At the ML model of the study of a defect (r2SCAN+rVV10, against HSE06's band edges) level, the V_Ge defect in LiTiCoGe in Fdd2, orthorhombic (remark: further charges may be stable) shows a defect formation energy for a midgap Fermi level, minimized over the allowed atomic chemical potentials of 2.9 eV. At the ML-r2SCAN with HSE06's shift level, amorphous antimony-selenium-sulfur (17 at.% Sb, 75 at.% Se and 8 at.% S) (remark: a learned potential made the glass; this method failed a lab check) shows an estimated Eg (Tauc) of 1.3 eV. According to ML-PBEsol, the (0001) surface of Ba2NiCu in R3m has a vacuum work function of 2.6 eV. At the ML-HSE06 level, the H_i defect in Y2Mo3O12 in Pba2, orthorhombic (remark: further charges may be stable) shows a (0/-) charge transition level above the VBM of 4.8 eV.